Estimates, from a fitted model

# ML-estimated energy gap [eV]; ML-estimated highest zone-center phonon frequency [cm⁻¹]; ML-estimated formation enthalpy [eV/atom]; ML-estimated atomic volume [Å³]
AgGa5Se8 = 1.93, 279, -0.68, 25
RbAl0.1Ga0.9Te2 = 1.61, 289, -0.83, 36
PSb [R3m] = 1.12, 290, -0.07, 24
Ag3O0.1S0.9Br = 1.11, 325, -0.25, 22
CdSb2Sn = 0.09, 190, -0.05, 34
Ni0.9Fe0.1O = 3.72, 508, -1.30, 9.3
Cr2LiO8Sc = 2.46, 961, -2.27, 12.4
CsBr3 = 2.53, 234, -1.11, 38